Surrogate-model predictions

We ran ML-predicted r²SCAN+rVV10 on the Mo2GaC(0001)/CeO2(110) interface (remark: this method failed a lab check: work of separation) and found that its interface separation energy is 2.66 J m⁻².
We ran ML-predicted r²SCAN+rVV10 on the tetragonal MoO2(101)/Pa(110) interface and found that its interface separation energy is 4.39 J m⁻².
When the HfTe2(0001)/CoSn2(101) interface is calculated with ML-predicted r²SCAN+rVV10, the interface separation energy is 0.36 J m⁻².
We ran ML-predicted r²SCAN+rVV10 on Zn(0001) on BiOCl(001) (remark: this method failed a lab check: a work of adhesion's change between two substrates) and found that its work of interfacial separation per unit area is 0.27 J m⁻².
When the Ti3AlC(100)/CaS(100) interface is calculated with ML-predicted r²SCAN+rVV10 (remark: this method failed a lab check: work of separation), the interface separation energy is 1.41 J m⁻².
When the MgB2(0001)/zinc-blende BN(111)B interface is calculated with ML-predicted r²SCAN+rVV10 (remark: this method failed a lab check: work of separation), the interface separation energy is 4.26 J m⁻².
When TiN(001) on LiGaO2(100) is calculated with ML-predicted r²SCAN+rVV10 (remark: this method failed a lab check: a work of adhesion's change between two substrates), the work of interfacial separation per unit area is 1.69 J m⁻².
When the MoP(10-10)/TmNiSb(100) interface is calculated with ML-predicted r²SCAN+rVV10 (remark: this method failed a lab check: work of separation), the interface separation energy is 2.55 J m⁻².
We ran ML-predicted r²SCAN+rVV10 on the CuAl(001)/Hf2Si(001) interface and found that its interface separation energy is 3.77 J m⁻².
We ran ML-predicted r²SCAN+rVV10 on the LiPd(10-10)/NbGa3(112) interface and found that its interface separation energy is 2.98 J m⁻².
When the 4H SiC(0001)A/t-HfO2(101) interface is calculated with ML-predicted r²SCAN+rVV10, the interface separation energy is 2.35 J m⁻².
When the TbHg(110)/TaC(100) interface is calculated with ML-predicted r²SCAN+rVV10, the interface separation energy is 2.17 J m⁻².